# Properties predicted by machine learning

Calculations on a Ti contact on 4H-SiC (000-1) with ML-r²SCAN with HSE06 band edges (remark: this method failed a lab check) yield a Schottky barrier Φn of 0.7 eV.
Calculations on an YCu₂ contact on AlAs (110) with ML-r²SCAN with HSE06 band edges (remark: this method failed a lab check) yield a Schottky barrier Φn of 0.7 eV.
Calculations on a Pt₃Sn contact on AlGaAs₂ (001) with ML-r²SCAN with HSE06 band edges (remark: this method failed a lab check) yield a Schottky barrier Φn of 0.9 eV.
With ML-r²SCAN with HSE06 band edges, we obtain for a NiP contact on Ge (110) (remark: this method failed a lab check) a Schottky barrier Φn of 0.6 eV.
With ML-r²SCAN with HSE06 band edges, we obtain for a SrVO₃ contact on Si (001), with Sc segregation (remark: this method failed a lab check) a Schottky barrier Φn of 0.4 eV.
Calculations on an Au₂Bi contact on AlGaN₂ (000-1) with ML-r²SCAN with HSE06 band edges (remark: this method failed a lab check) yield a Schottky barrier Φn of 2.7 eV.
With ML-r²SCAN with HSE06 band edges, we obtain for a WB₂ contact on AlN (000-1) (remark: this method failed a lab check) a Schottky barrier Φn of 1.7 eV.
With ML-r²SCAN with HSE06 band edges, we obtain for VPt2 on AlGaN2(0001) (remark: this method failed a lab check) a Schottky barrier Φn of 2.1 eV.
Calculations on ScB2 on Si(111), with segregated Mo with ML-r²SCAN with HSE06 band edges (remark: this method failed a lab check) yield a Schottky barrier Φn of 0.4 eV.
Calculations on a Ti₅Ge₃ contact on 4H-SiC (0001) with ML-r²SCAN with HSE06 band edges (remark: this method failed a lab check) yield a Schottky barrier Φn of 0.9 eV.
With ML-r²SCAN with HSE06 band edges, we obtain for a V₃B₂ contact on CdSe (0001) (remark: this method failed a lab check) a Schottky barrier Φn of -0.5 eV.
Calculations on a Zr₃Si₂ contact on β-Ga₂O₃ (001) with ML-r²SCAN with HSE06 band edges (remark: this method failed a lab check) yield a Schottky barrier Φn of 0.0 eV.
Calculations on a BaGe contact on InGaAs₂ (001) with ML-r²SCAN with HSE06 band edges (remark: this method failed a lab check) yield a Schottky barrier Φn of -0.3 eV.
Calculations on a MgCu₂ contact on InP (001) with ML-r²SCAN with HSE06 band edges (remark: this method failed a lab check) yield a Schottky barrier Φn of 0.2 eV.
Calculations on a TiFe₂ contact on Ge (110) with ML-r²SCAN with HSE06 band edges (remark: this method failed a lab check) yield a Schottky barrier Φn of 0.5 eV.
With ML-r²SCAN with HSE06 band edges, we obtain for a Pd₃Pb contact on ZnO (0001) (remark: this method failed a lab check) a Schottky barrier Φn of 0.0 eV.